Learned estimates of DFT results for real and hypothetical materials.

Formula, Space group, Case, Theory, Remark, Result
Ni3CoO6, "R3, rhombohedral", (11-20)-oriented surface, ML-r²SCAN, -, work function Φ 6.20 eV
Lu3RhS6, "Fdd2, orthorhombic", -, ML-r2SCAN+rVV10, without LO-TO splitting, highest phonon wavenumber at q = 0 (without LO–TO splitting) 358 cm-1
"NaNbO3–PbGeO3 heterointerface, pseudomorphic on NaSbO3(001)", -, -, an ML model of a dielectric-dependent hybrid with spin–orbit coupling, this method failed a lab check, conduction-band edge of PbGeO3 above that of NaNbO3 -1.63 eV
glassy Si0.81K0.19O1.715, -, -, ML-r2SCAN+rVV10, a learned potential made the glass, E_form -2.91 eV per atom
Tm6Mn23, "Fm-3m, cubic", -, ML-r²SCAN, -, B_0 70 GPa
amorphous In50Sn27Zn23 oxide, -, -, ML-r²SCAN, a learned potential made the glass, static relative permittivity ε_r 15.5
ThP(100)/SnO2(100) stack, -, -, ML-r2SCAN+rVV10, this method failed a lab check, work of separation 2.36 J/m2
amorphous Si88N12 oxide, -, -, ML-r2SCAN with HSE06's shift, a learned potential made the glass; this method failed a lab check, predicted Tauc gap 6.91 eV